# Properties predicted by machine learning (not simulated directly)

Calculations on CaMnP2Zn [#119] with ML-r²SCAN yield a plasma frequency of 1.41 eV.
With ML-r²SCAN, we obtain for Ag2CuPd6 [#12] a plasma frequency of 4.43 eV.
Calculations on PdRhTi4 [#225] with ML-r²SCAN yield a plasma frequency of 3.57 eV.
With ML-r²SCAN, we obtain for Fe2Mn5S8 [#139] a plasma frequency of 1.52 eV.
Calculations on C9Ca5U4 [#12] with ML-r2SCAN, from the Fermi surface yield an average plasma frequency of 1.12 eV.
With ML-r²SCAN, we obtain for Ti2BeSn [Cmcm] a plasma frequency of 2.51 eV.
Calculations on Al4NiZn [#125] with ML-r²SCAN yield a plasma frequency of 6.54 eV.
Calculations on Ag2S2Te [#12] with ML-r2SCAN+rVV10, from the Fermi surface yield an average plasma frequency of 2.52 eV.
With ML-r²SCAN, we obtain for CoFeTaZn [#216] a plasma frequency of 2.56 eV.
With ML-r2SCAN+rVV10, we obtain for Li2PaScTe4 [#10] a plasma frequency of 1.49 eV.
With ML-r²SCAN, we obtain for Co4AuGa11 [P2/m] a plasma frequency of 2.91 eV.
With ML-r²SCAN, we obtain for Ir2PdZn6 [#164] a plasma frequency of 5.32 eV.
With ML-r2SCAN, from the Fermi surface, we obtain for Mg2LaNb2O7 [I4/mmm] an average plasma frequency of 2.87 eV.
With ML-r²SCAN, we obtain for Al2CuIr2MnTi2 [#115] a plasma frequency of 2.91 eV.
With ML-r²SCAN, we obtain for Sc5TaW2Zn2 [#174] a plasma frequency of 2.58 eV.
Calculations on CrMg3 [#63] with ML-r²SCAN yield a plasma frequency of 3.84 eV.
Calculations on Au8InSn2 [#12] with ML-r²SCAN yield a plasma frequency of 5.75 eV.
With ML-r²SCAN, we obtain for La4Te3 [I-43d] a plasma frequency of 1.77 eV.
With ML-r²SCAN, we obtain for ZnYNi4 [F-43m] a plasma frequency of 3.61 eV.
With ML-r²SCAN, we obtain for B2Mg5 [#166] a r2SCAN plasma frequency of 5.56 eV.
With ML-r²SCAN, we obtain for AlMnMo2N [#12] a plasma frequency of 2.77 eV.
Calculations on Rh5Ti [#65] with ML-r²SCAN yield a plasma frequency of 5.15 eV.
Calculations on Bi3Cs4Tl [#25] with ML-r²SCAN yield a plasma frequency of 0.93 eV.
With ML-r²SCAN, we obtain for Ge4Pd5Pt4 [#87] a plasma frequency of 3.90 eV.
Calculations on Cd2B9N9 [P-4m2] with ML-r²SCAN yield a plasma frequency of 3.39 eV.
With ML-r²SCAN, we obtain for AlVCrPd24C4 [Cm] a plasma frequency of 2.48 eV.
Calculations on Ta8Ge [I4/mmm] with ML-r²SCAN yield a plasma frequency of 4.09 eV.
With ML-r²SCAN, we obtain for Mo3Rh [#223] a plasma frequency of 4.38 eV.
Calculations on Ca2Cu2Ir2Mg3Os [#12] with ML-r²SCAN yield a plasma frequency of 3.10 eV.
With ML-r²SCAN, we obtain for V4CrFe3CoB2P4 [P1] a plasma frequency of 1.42 eV.
With ML-r2SCAN, from the Fermi surface, we obtain for AgTiZn [#129] an average plasma frequency of 4.34 eV.
With ML-r²SCAN, we obtain for Al2C6Zr [#191] a plasma frequency of 5.32 eV.